SBT (space group Cmc2$_1$, No. 36), point defect Zn$_{i}$, in the growth that favours it most by ML-r2SCAN with HSE06 band edges (remark: further charges may be stable) → defect formation enthalpy with the Fermi energy at midgap 0.50 eV
In$_3$FeP$_4$ (space group P-43m, No. 215), point defect Zn$_{P}$ by an ML model of the study of a defect (r2SCAN, against HSE06's band edges) (remark: further charges may be stable) → defect formation enthalpy at mid-gap E$_F$ under the growth conditions most favourable to the defect 2.05 eV
HfCdCu$_2$Pb$_8$S$_{15}$ (space group Ima2, No. 46), point defect Hf$_{Cu}$, in the growth that favours it most by ML-r2SCAN+rVV10 with HSE06 band edges (remark: further charges may be stable) → defect formation enthalpy with the Fermi energy at midgap 0.67 eV
ZrSnO$_4$ (space group Cmmm, No. 65), point defect Ni$_{i}$ by an ML model of the study of a defect (r2SCAN, against HSE06's band edges) (remark: further charges may be stable) → defect formation enthalpy at mid-gap E$_F$ under the growth conditions most favourable to the defect 0.39 eV